# Values estimated by a neural network (not calculations)

According to ML-r2SCAN+rVV10, Sc3SnTeS (P4mm) has a Drude plasma frequency of 3.0 eV.
At the ML-DFT-r2SCAN level, the sodium lithium copper fluoride NaLi₄Cu₃F₁₂ (Im3̄) shows a Drude plasma frequency of 0.6 eV.
According to ML-DFT-r2SCAN, the lutetium iron germanide LuFe₂Ge₂ (I4/mmm) has a Drude plasma frequency of 4.0 eV.
At the ML model of the bands' velocities (r2SCAN, with PBEsol's spin-orbit correction) level, YHf3N2 (P63/mmc) shows a plasma energy ħω_p (r2SCAN) of 2.8 eV.
According to ML-DFT-r2SCAN, TaCuSn3AsPt (P4/mmm) has a Drude plasma frequency of 4.6 eV.
At the ML-DFT-r2SCAN level, intermetallic MnAuSn₂ (P3̄m1) shows a Drude plasma frequency of 5.5 eV.
At the ML-DFT-r2SCAN level, the aluminum copper tin phosphide Al₃Cu₅SnP₄ (P2/m) shows a Drude plasma frequency of 3.0 eV.
At the ML-DFT-r2SCAN level, intermetallic Cu₆ZnGa₃ (P2₁/m) shows a Drude plasma frequency of 7.4 eV.
According to ML-DFT-r2SCAN, B₇CePtRh₃Sc₉Sn₃ (P1) has a Drude plasma frequency of 1.9 eV.
At the ML-DFT-r2SCAN level, Sc6C2O2N (P-3m1) shows a Drude plasma frequency of 2.7 eV.
At the ML-DFT-r2SCAN level, Sr2YPt3As4 (P-4m2) shows a Drude plasma frequency of 3.1 eV.
At the ML-DFT-r2SCAN level, the manganese cobalt boride MnCo₃B₄ (Pm) shows a Drude plasma frequency of 2.3 eV.
At the ML-DFT-r2SCAN level, intermetallic YbCuSn (P6₃mc) shows a Drude plasma frequency of 2.6 eV.
At the ML-DFT-r2SCAN level, NbAl4V9GaB9 (P31m) shows a Drude plasma frequency of 2.7 eV.
According to ML-DFT-r2SCAN, intermetallic NiMg₃In₂ (Ibam) has a Drude plasma frequency of 4.9 eV.
At the ML-DFT-r2SCAN level, the scandium nickel silicide ScNiSi₂ (Cmcm) shows a Drude plasma frequency of 4.6 eV.
At the ML-DFT-r2SCAN level, Au₂Mg₂Pd₁₀Sc₃Y (P4/mmm) shows a Drude plasma frequency of 3.9 eV.
According to ML-DFT-r2SCAN, TaZnGaAl (Pmm2) has a Drude plasma frequency of 4.9 eV.
According to ML-DFT-r2SCAN, intermetallic Sr₂Zn₇Al (P4̄m2) has a Drude plasma frequency of 5.7 eV.
According to ML-DFT-r2SCAN, UNiOs2 (Fm-3m) has a Drude plasma frequency of 3.9 eV.
According to ML-DFT-r2SCAN, the calcium tin phosphide Ca₄Sn₂P (C2/m) has a Drude plasma frequency of 2.0 eV.
According to ML-DFT-r2SCAN, Y3Ti9Ni28B8 (P4/m) has a Drude plasma frequency of 2.0 eV.
At the ML-DFT-r2SCAN level, BaRh2Cu2 (C2/c) shows a Drude plasma frequency of 2.3 eV.
According to ML-DFT-r2SCAN, the lanthanum palladium silicide La₂Pd₆Si₃ (P6̄2m) has a Drude plasma frequency of 3.0 eV.